Estimates from a network trained on simulations for materials that may not exist

## trigonal CdCa$_2$Cl$_6$ (cadmium calcium chloride) in P321, (10-11) facet
ML-r2SCAN results
γ$_{surf}$: 0.28 J/m^2

## tetragonal intermetallic MgHfBi in P4/nmm, (0 0 1) facet
ML-RPBE results
energy of carbon adsorption with the revised Perdew–Burke–Ernzerhof (RPBE) functional: 3.67 eV

## interface of Ga$_{0.25}$In$_{0.75}$P with Al$_{0.5625}$In$_{0.4375}$As on a (001) GaAs substrate
ML-HSE06 + SOC results
remark: this method failed a lab check
valence band offset (In$_{0.75}$Ga$_{0.25}$P relative to In$_{0.4375}$Al$_{0.5625}$As): -0.23 eV

## Bi2O2Se in R-3m, Se on Bi's site
ML-HSE06 results
remark: further charges may be stable
acceptor level (0/-) above E$_v$: 0.84 eV

## KLiPuBr5 in C2/c
ML-r2SCAN+rVV10 results
electron effective mass: 24.5 m0

## tetragonal DyVC$_2$ (dysprosium vanadium carbide) in P4/mmm, neutral vacant carbon site, C-rich limit
ML-r2SCAN results
formation energy E$_f$: 0.07 eV

## interface of AlAs with ZnS$_{0.0625}$Se$_{0.4375}$Te$_{0.5}$ on a (001) GaAs substrate
ML-HSE06 + SOC results
remark: this method failed a lab check
valence band offset (AlAs relative to ZnS$_{0.0625}$Se$_{0.4375}$Te$_{0.5}$): -0.30 eV

## orthorhombic Mn$_3$Ni$_2$SbAs$_3$ in Amm2
ML-r2SCAN results
K$_0$: 90 GPa

## Sc2W3O12 in Pbcn, Fe on Sc's site
ML-r2SCAN with HSE06 band edges results
remark: further charges may be stable
donor level (+/0) above E$_v$: 1.06 eV

## Ba5SnTe6 in C2/m, Fe on Sn's site
ML-r2SCAN+rVV10 with HSE06 band edges results
remark: further charges may be stable
donor level (+/0) above E$_v$: 0.60 eV

## Ru (10-11) contact to HfSe$_2$ monolayer
ML-r2SCAN+rVV10 with HSE06 band edges results
remark: this method failed a lab check
n-type Schottky barrier height: 0.29 eV

## fcc Au, dilute limit of Co doping
ML-r2SCAN results
E$_{sol}$ relative to the pure solute element: 0.64 eV